Learned estimates of DFT results for materials that may not exist (not simulated directly).

With ML-r²SCAN, we obtain for CaNb2BN2 [P63/mmc] a modulus of rigidity (G) of 144 GPa.

With ML-r²SCAN, we obtain for KLu₃N₆Ti₂ [#164] a modulus of rigidity (G) of 106 GPa.

With ML-r²SCAN, we obtain for AgLiO₈Pr₄ [#65] a modulus of rigidity (G) of 60 GPa.

With ML-r²SCAN, we obtain for ordered Mg₀.₇₅Cd₀.₂₅Se [#215] a modulus of rigidity (G) of 17 GPa.

With ML-r²SCAN, we obtain for Mn₂₇SbSn₂₆Zr₂₆ [#216] a modulus of rigidity (G) of 60 GPa.

With ML-r2SCAN+U+rVV10, we obtain for Cl₄₅GaK₇Ta₇ [#15] a modulus of rigidity (G) of 7 GPa.

Calculations on GaIn₅MgTbZn [#47] with ML-r²SCAN yield a modulus of rigidity (G) of 19 GPa.

Calculations on CdMgO₃Zn [#97] with ML-r2SCAN+U yield a modulus of rigidity (G) of 55 GPa.

With ML-r²SCAN, we obtain for CeNOsP [#129] a modulus of rigidity (G) of 84 GPa.

Calculations on Bi₇CaGa₂In₉ [#8] with ML-r2SCAN+rVV10 yield a modulus of rigidity (G) of 11 GPa.

With ML-r²SCAN, we obtain for CdHgRh16 [P4332] a modulus of rigidity (G) of 110 GPa.

With ML-r²SCAN, we obtain for ClIn₂Na₂O₈PTi₂ [#11] a modulus of rigidity (G) of 25 GPa.